Machine-learning estimates, not calculations

P4/nmm ZrS(001) on P2/c InNbO4(110) by ML-predicted r²SCAN+rVV10 (remark: this method failed a lab check: work of separation) → work of separation (WoS) 1.16 J/m2
tetragonal SnO(001) on a cubic LiF(100) substrate by ML-predicted r²SCAN+rVV10 → work of separation (WoS) 0.22 J/m2
Cmcm TaB(001) on Im-3m Mo(100) by ML-predicted r²SCAN+rVV10 → work of separation (WoS) 5.71 J/m2
interface between CuZn(110) and KCl(001) (rock salt structure) by ML-predicted r²SCAN+rVV10 (remark: this method failed a lab check: a work of adhesion's change between two substrates) → interfacial cleavage energy 0.33 J/m2
tetragonal Ta3B2(100) on an orthorhombic Ti2Se(100) substrate by ML-predicted r²SCAN+rVV10 → work of separation (WoS) 3.69 J/m2
Im-3m Nb(100) on Pnma Ru4Si3(001) by ML-predicted r²SCAN+rVV10 → work of separation (WoS) 4.59 J/m2
rhombohedral NaLuS2(10-14) on a cubic GaAs(100) substrate by ML-predicted r²SCAN+rVV10 → work of separation (WoS) 0.85 J/m2
orthorhombic Ba3P4(010) on a hexagonal MoTe2(0001) substrate by ML-predicted r²SCAN+rVV10 → work of separation (WoS) 0.44 J/m2
interface between Tl(0001) and YSi(111) (CrB structure) by ML-predicted r²SCAN+rVV10 (remark: this method has passed no lab check, and failed one on pairs that react) → interfacial cleavage energy 1.12 J/m2
P4/mmm TiAl(101) on Fm-3m ZrC(100) by ML-predicted r²SCAN+rVV10 → work of separation (WoS) 2.47 J/m2
tetragonal TmOI(001) on an orthorhombic Rb2Se3(010) substrate by ML-predicted r²SCAN+rVV10 → work of separation (WoS) 0.29 J/m2
hexagonal MoC(10-10) on a tetragonal RuO2(110) substrate by ML-predicted r²SCAN+rVV10 → work of separation (WoS) 2.51 J/m2
cubic VTc(110) on a cubic Na2Te(110) substrate by ML-predicted r²SCAN+rVV10 (remark: this method failed a lab check: work of separation) → work of separation (WoS) 1.21 J/m2
Fm-3m VH2(110) on P6/mmm YCu5(10-10) by ML-predicted r²SCAN+rVV10 → work of separation (WoS) 2.56 J/m2
hexagonal Pt2Si3(10-10) on a SnSe(010) [Cmcm] substrate by ML-predicted r²SCAN+rVV10 (remark: this method failed a lab check: work of separation) → work of separation (WoS) 0.66 J/m2
cubic V(111) on a rhombohedral PdCoO2(0001) substrate by ML-predicted r²SCAN+rVV10 → work of separation (WoS) 5.44 J/m2